Machine-learning estimates, not calculations

At the ML-estimated HSE06 level, C on Si's site next to Cl on Si's site in diamond cubic Si in Fd-3m shows a binding energy (C_Si[0] + Cl_Si[0] -> (C_Si–Cl_Si)[0], isolated defects minus complex) of 1.24 eV.

According to estimated HSE06, Ga_Al–K_i in AlN has a binding energy (Fermi energy at mid-gap, isolated defects minus complex) of 0.1 eV.

At the estimated HSE06 level, C_N–Cl_i in GaN shows a binding energy (C_N[3+] + Cl_i[+] -> (C_N–Cl_i)[4+], isolated defects minus complex) of 0.95 eV.

At the ML-HSE06 level, Al on Ga's site next to Ta on Zn's site in InGaZnO4 in P2/m (an ordered alloy) shows a binding energy (Al_Ga[0] + Ta_Zn[2+] -> (Al_Ga–Ta_Zn)[2+], isolated defects minus complex) of 0.04 eV.

At the ML-HSE06 level, Ca_Hf–K_i in monoclinic HfO2 shows a binding energy (Fermi energy at the conduction band edge, isolated defects minus complex) of 0.51 eV.

According to ML-HSE06, La_Sn–V_O in alpha-OSn has a binding energy (La_Sn[-] + V_O[0] -> (La_Sn–V_O)[-], isolated defects minus complex) of 0.26 eV.

According to ML-HSE06, B_Hf–P_O in HfO4Zr in Pc (ordered alloy) has a binding energy (B_Hf[-] + P_O[3+] -> (B_Hf–P_O)[2+], isolated defects minus complex) of 3.58 eV.

At the surrogate HSE06 level, Ba_Si–Co_i in zinc-blende GeSi in F-43m (ordered alloy) shows a binding energy (Fermi energy at the valence band edge, isolated defects minus complex) of 0.54 eV.